LaCeNiBO6 in C2/c (at a temperature of 300 K) was studied in ML-r2SCAN, where its isotopically pure lattice thermal conductivity equals 3.5 W/(m K). Within ML-r2SCAN, the Zr-Pt-Ni compound Zr3Pt2Ni3 in P-62m is found to have a shear modulus of 56 GPa. Within ML-r2SCAN, Sr4Mg2Ga7Si6 in Imm2 is found to have a plasma frequency of 3.69 eV. Within ML-r²SCAN with HSE06's shift, Zr17Sb20Se63 glass (remark: a learned potential made the glass; this method failed a lab check) is found to have an estimated Tauc gap of 1.54 eV. the Mg-Ti-Ir-Ga compound MgTiIrGa in F-43m was studied in ML-r2SCAN, where its static permittivity equals 39.1. Within ML-GW (G₀W₀@r²SCAN), BaCu2O3 (barium copper oxide) in Cmmm is found to have an estimated band gap of 1.96 eV. Within ML-r²SCAN+rVV10, K2HfMgGa2Se7 in P-1 is found to have a hole mass of 1.07 m_e. Within ML-r²SCAN+rVV10 with HSE06 band edges, a Na interstitial in Na3Ag3P2 (sodium silver phosphide) in R-3m (Δμ at the growth limit of lowest defect ΔHf) (remark: further charges may be stable) is found to have a formation energy with Fermi level in mid gap of 1.18 eV. the Fm-3m BaF2(111)/R-3 La4Ti3O12(10-14) heterojunction was studied in ML-r²SCAN+rVV10 with HSE06 band edges, where its valence offset (film less substrate) equals -3.01 eV. Within ML-r²SCAN with hybrid band edges, a film of a-Cu0.5Al0.5O0.76N0.33 on Si (remark: a learned potential made the glass; this method failed a lab check) is found to have an electron barrier of 0.67 eV. Within ML-r²SCAN+U, LiTl2MoF6 in Fm-3m is found to have a bulk modulus of 52 GPa. amorphous Au83Mg17 oxynitride with 37% N was studied in an ML model of a learned potential, where its density equals 4.97 g/cm³.